Estimated by a model fitted to DFT

polar orthorhombic HfO2, lithium interstitial beside a zirconium atom occupying a hafnium site by ML-predicted HSE06 (remark: shallow levels aren't counted) → transition level above valence band (0/-1) 5.49 eV
3C-SiC in F-43m, nearest-neighbor pair of a Sn atom occupying a Si site and Al replacing a C atom by ML-HSE06 (remark: shallow levels aren't counted) → transition level above valence band (+2/+1) 0.4 eV